| crystal | space group | system | functional | remark | result |
|---|---|---|---|---|---|
| Zr2TlN(0001) | #194 | - | ML-r²SCAN | - | work function 4.36 eV |
| amorphous 22.7Ga2O3·41.7SiO2·24.5ZnO·11SnO2 | - | - | ML-r2SCAN+rVV10 | a learned potential made the glass | density 4.23 g/cm³ |
| PbSn0.25Zr0.75O3/BaSnO3 interface, strained to LaScO3 (001) | - | - | an ML model of a dielectric-dependent hybrid+SOC | this method failed a lab check | electron barrier from the first layer into the second -1.23 eV |
| Pd3Pt12Zn | #123 | - | ML-r²SCAN | - | formation energy -0.12 eV per atom |
| amorphous Al64Si30Y6 oxide | - | - | an ML model of a learned potential | - | density 2.84 g/cm³ |
| NaYC3 | #59 | - | ML-r²SCAN | - | plasma frequency 3.70 eV |
| Ca6ScAg5 | Cmmm | - | ML-r²SCAN | - | predicted band gap 0.00 eV |
| amorphous As44Te31Se25 | - | - | ML-r2SCAN+rVV10 | a learned potential made the glass | density 4.97 g/cm³ |
| Y3Rh4As4 | Immm | - | ML-r²SCAN | - | plasma frequency 2.76 eV |
| PdPt9In2 | #33 | - | ML-r²SCAN | - | plasma frequency 3.71 eV |
| Ga4SnO8 | #12 | H_{i} | an ML model of the study of a defect (r2SCAN, against HSE06's band edges) | further charges may be stable | defect's formation energy in mid-gap, under the growth that favours it -0.32 eV |
| amorphous In20Ge30Se50 | - | - | ML-r2SCAN+rVV10 | a learned potential made the glass | density 5.24 g/cm³ |
| MgBeSi2Sb4(120) | #82 | - | ML-r²SCAN | - | ionization energy 4.87 eV |
| KGa2RuO6 | #63 | - | ML-r2SCAN+rVV10 | without LO-TO splitting | highest zone-center phonon 793 cm⁻¹ |
| MgCdZn2Te4 | #121 | Sm_{Cd}, optimal growth conditions for forming the defect | ML-r2SCAN+rVV10 with HSE06 band edges | further charges may be stable | formation energy with Fermi level in mid gap 1.46 eV |
| MgCuSb | #156 | - | ML-r2SCAN+rVV10 | - | formation energy -0.20 eV per atom |